{"formula": "MgSSe (Se content 62.5%)/In0.3125Al0.6875As0.875Sb0.125 grown on InP(001)", "xc": "ML-HSE06 + spin-orbit coupling", "remark": "this method failed a lab check", "hole barrier from the first layer into the second [eV]": -1.9}
{"formula": "In0.3125Ga0.6875As/Al0.8125Ga0.1875Sb on GaAs0.75Sb0.25(001)", "xc": "ML-HSE06 + spin-orbit coupling", "remark": "this method failed a lab check", "hole barrier from the first layer into the second [eV]": -0.6}
{"formula": "InAlAs (In content 68.75%)/AlAsSb (Sb content 87.5%) grown on Zn0.575Cd0.425Se(110)", "xc": "ML-HSE06 + spin-orbit coupling", "remark": "this method failed a lab check", "hole barrier from the first layer into the second [eV]": -0.5}
{"formula": "Ge/HgCdS (Hg content 50%) grown on In0.77Ga0.23P(001)", "xc": "ML-HSE06 + spin-orbit coupling", "remark": "this method failed a lab check", "hole barrier from the first layer into the second [eV]": 1.3}
{"formula": "In0.875Al0.125As0.0625P0.9375/In0.3125Ga0.6875As0.9375Sb0.0625 on GaSb(001)", "xc": "ML-HSE06 + spin-orbit coupling", "remark": "this method failed a lab check", "hole barrier from the first layer into the second [eV]": -0.5}
{"formula": "In0.25Al0.625Ga0.125As/Al0.375Ga0.625As0.75P0.25 grown on GaAs(110)", "xc": "ML-HSE06 + spin-orbit coupling", "remark": "this method failed a lab check", "hole barrier from the first layer into the second [eV]": 0.1}
{"formula": "InGaAs (In content 37.5%)/GaAs grown on InAs(001)", "xc": "ML-HSE06 + spin-orbit coupling", "remark": "this method failed a lab check", "hole barrier from the first layer into the second [eV]": -0.1}
{"formula": "InAs/In0.4375Ga0.5625As0.375Sb0.625 grown on InP0.5625Sb0.4375(110)", "xc": "ML-HSE06 + spin-orbit coupling", "remark": "this method failed a lab check", "hole barrier from the first layer into the second [eV]": -0.4}
{"formula": "SiGe (Ge content 75%)/In0.1875Ga0.8125As0.75P0.25 grown on GaAs(001)", "xc": "ML-HSE06 + spin-orbit coupling", "remark": "this method failed a lab check", "hole barrier from the first layer into the second [eV]": 0.4}
{"formula": "In0.9375Ga0.0625As0.4375P0.5625/GaAs0.4375Sb0.5625 on InP(001)", "xc": "ML-HSE06 + spin-orbit coupling", "remark": "this method failed a lab check", "hole barrier from the first layer into the second [eV]": -0.6}
{"formula": "GaAsSb (Sb content 6.25%)/Zn0.5625Mg0.4375S0.75Se0.25 grown on Ge(110)", "xc": "ML-HSE06 + spin-orbit coupling", "remark": "this method failed a lab check", "hole barrier from the first layer into the second [eV]": 1.9}
{"formula": "GaAsSb (Sb content 18.75%)/GaAsSb (Sb content 81.25%) grown on AlAs0.0625Sb0.9375(001)", "xc": "ML-HSE06 + spin-orbit coupling", "remark": "this method failed a lab check", "hole barrier from the first layer into the second [eV]": -0.1}
{"formula": "InGaAs (In content 25%)/Al0.6875Ga0.3125As0.75Sb0.25 grown on CdSe0.6875Te0.3125(110)", "xc": "ML-HSE06 + spin-orbit coupling", "remark": "this method failed a lab check", "hole barrier from the first layer into the second [eV]": 0.1}
{"formula": "AlSb/In0.5Al0.5Sb on GaSb(001)", "xc": "ML-HSE06 + spin-orbit coupling", "remark": "this method failed a lab check", "hole barrier from the first layer into the second [eV]": -0.4}
{"formula": "In0.5625Al0.25Ga0.1875As/In0.125Ga0.875As0.625Sb0.375 grown on InP(001)", "xc": "ML-HSE06 + spin-orbit coupling", "remark": "this method failed a lab check", "hole barrier from the first layer into the second [eV]": -0.5}
{"formula": "HgCdS (Hg content 43.75%)/AlAsSb (Sb content 56.25%) grown on InP(110)", "xc": "ML-HSE06 + spin-orbit coupling", "remark": "this method failed a lab check", "hole barrier from the first layer into the second [eV]": -1.1}
{"formula": "InGaP (In content 31.25%)/In0.1875Al0.8125As0.125P0.875 grown on Al(110)", "xc": "ML-HSE06 + spin-orbit coupling", "remark": "this method failed a lab check", "hole barrier from the first layer into the second [eV]": 0.4}
{"formula": "Mg0.375Zn0.625O/Cd0.1875Zn0.8125O on ZnO(10−10)", "xc": "ML-HSE06 + spin-orbit coupling", "remark": "this method failed a lab check", "hole barrier from the first layer into the second [eV]": -0.4}
{"formula": "In0.0625Al0.6875Ga0.25As0.1875Sb0.8125/In0.0625Al0.9375P0.0625Sb0.9375 on InAs(001)", "xc": "ML-HSE06 + spin-orbit coupling", "remark": "this method failed a lab check", "hole barrier from the first layer into the second [eV]": 0.0}
{"formula": "InAs/CdSSe (Se content 75%) grown on GaAs(001)", "xc": "ML-HSE06 + spin-orbit coupling", "remark": "this method failed a lab check", "hole barrier from the first layer into the second [eV]": 1.0}
{"formula": "In0.625Ga0.375As0.9375P0.0625/Hg0.4375Cd0.25Mg0.3125S0.875Se0.125 grown on InP(001)", "xc": "ML-HSE06 + spin-orbit coupling", "remark": "this method failed a lab check", "hole barrier from the first layer into the second [eV]": 1.1}
{"formula": "GaAs/SiGe (Ge content 40.625%) grown on GaAs(001)", "xc": "ML-HSE06 + spin-orbit coupling", "remark": "this method failed a lab check", "hole barrier from the first layer into the second [eV]": -0.1}
{"formula": "ZnTe/Al0.4375Ga0.5625As0.3125Sb0.6875 grown on InAs(110)", "xc": "ML-HSE06 + spin-orbit coupling", "remark": "this method failed a lab check", "hole barrier from the first layer into the second [eV]": -0.5}
{"formula": "HgZnSe (Hg content 18.75%)/SiSn (Sn content 6.25%) grown on Zn0.875Cd0.125Se(001)", "xc": "ML-HSE06 + spin-orbit coupling", "remark": "this method failed a lab check", "hole barrier from the first layer into the second [eV]": -0.7}
{"formula": "GaAs/Si0.4375Ge0.53125Sn0.03125 grown on GaAs(110)", "xc": "ML-HSE06 + spin-orbit coupling", "remark": "this method failed a lab check", "hole barrier from the first layer into the second [eV]": -0.3}
{"formula": "SiGe (Ge content 68.75%)/SiGe (Ge content 50%) grown on Ge(110)", "xc": "ML-HSE06 + spin-orbit coupling", "remark": "this method failed a lab check", "hole barrier from the first layer into the second [eV]": 0.1}
{"formula": "Hg0.5625Zn0.4375S0.9375Te0.0625/Cd0.125Mg0.875S on InP(001)", "xc": "ML-HSE06 + spin-orbit coupling", "remark": "this method failed a lab check", "hole barrier from the first layer into the second [eV]": 1.2}
{"formula": "SiGe (Ge content 25%)/SiGe (Ge content 50%) grown on Ge(001)", "xc": "ML-HSE06 + spin-orbit coupling", "remark": "this method failed a lab check", "hole barrier from the first layer into the second [eV]": -0.1}
{"formula": "In0.5625Ga0.4375As0.8125P0.1875/CdMgSe (Cd content 12.5%) grown on GaAs(001)", "xc": "ML-HSE06 + spin-orbit coupling", "remark": "this method failed a lab check", "hole barrier from the first layer into the second [eV]": 1.6}
{"formula": "In0.1875Al0.125Ga0.6875As0.8125P0.1875/Al0.5625Ga0.4375As0.875P0.125 grown on GaAs(001)", "xc": "ML-HSE06 + spin-orbit coupling", "remark": "this method failed a lab check", "hole barrier from the first layer into the second [eV]": 0.3}
{"formula": "SiGe (Ge content 56.25%)/Sn grown on Si0.375Ge0.625(001)", "xc": "ML-HSE06 + spin-orbit coupling", "remark": "this method failed a lab check", "hole barrier from the first layer into the second [eV]": -0.5}
{"formula": "Al0.375Ga0.625As0.8125P0.1875/Cd0.375Mg0.625S0.75Se0.25 grown on GaAs(110)", "xc": "ML-HSE06 + spin-orbit coupling", "remark": "this method failed a lab check", "hole barrier from the first layer into the second [eV]": 1.6}